ML-r²SCAN+rVV10 gives Hf-terminated SrHfO3(101) with a Sr(111) overlayer (remark: this method failed a lab check) a W_sep of 1.3 J m-2. ML-r²SCAN+rVV10 with HSE06 band edges gives monolayer ZrS3 in contact with Ti2CCl2 (remark: this method failed a lab check) an n-type Schottky barrier height of 0.2 eV. ML-r²SCAN gives amorphous Si37Te33Hf30 oxide (remark: a learned potential made the glass) a static relative permittivity of 11. ML-r²SCAN+rVV10 with HSE06 band edges gives the CdTe(110)/CaMg2Bi2(10-11) heterojunction a valence band offset of CdTe with respect to CaMg2Bi2 of -1.3 eV. ML-r²SCAN predicts that Nd2ZnFe2O7 (Pba2, no. 32) has a high-frequency dielectric constant of 5.3. ML-r²SCAN+rVV10 gives monolayer MoSSe (S side down) in contact with VSe2 an unrelaxed W_sep of 0.3 J m-2. ML-r²SCAN predicts that CuTa2Te4 (Pm, no. 6) has a compression modulus of 63 GPa. ML-r²SCAN+rVV10 gives SbAsSeS2 (Pnma) (at 300 K) a lattice thermal conductivity κ_l in the absence of isotopic disorder of 1.1 W/(m·K).